Yb-Ti-Pd-Fe compound Yb2TiPd4Fe3 (space group No. 115); ML-r2SCAN; resistivity times mean free path along worst axis 32 ×10⁻¹⁶ Ω m²
Ca3Cu2Au4 (space group C2/m); ML-r2SCAN; resistivity times mean free path along worst axis 23 ×10⁻¹⁶ Ω m²
Ba-Cu-Mo compound Ba6Cu2Mo (space group No. 14); ML-r2SCAN; resistivity times mean free path along worst axis 77 ×10⁻¹⁶ Ω m²
Cu2BSe3 (space group P-4m2); ML-r2SCAN; resistivity times mean free path along worst axis 25 ×10⁻¹⁶ Ω m²
Y-Cu-Bi compound YCuBi4 (space group No. 63); ML-r2SCAN; resistivity times mean free path along worst axis 29 ×10⁻¹⁶ Ω m²
lanthanum bismuth selenide (La5BiSe4) (space group No. 166); ML-r²SCAN+rVV10; resistivity times mean free path along worst axis 24 ×10⁻¹⁶ Ω m²
lanthanum cobalt iridium arsenide (La2Co3IrAs4) (space group No. 115); ML-r2SCAN; resistivity times mean free path along worst axis 50 ×10⁻¹⁶ Ω m²
Pd-Cu-Zn-Al compound Pd2CuZn2Al (space group No. 123); ML-r2SCAN; resistivity times mean free path along worst axis 11 ×10⁻¹⁶ Ω m²